ML-r2SCAN predicts that RuMn6Pt5 [Immm] has a permittivity at 633 nm (ε1) of 3.9.
ML-r2SCAN predicts that Mg3AlN [Pm-3m] has an absorption of a small sphere in water (400 to 700 nm) of 25.7 μm²/μm³.
ML-r2SCAN predicts that Ga4CO4 [Cmc21] has an elastic constant (C13) of 81 GPa.
ML-r2SCAN gives MgCdCo4S4O4 [C2/m] a vibrational free energy (298 K) of 24 meV/atom.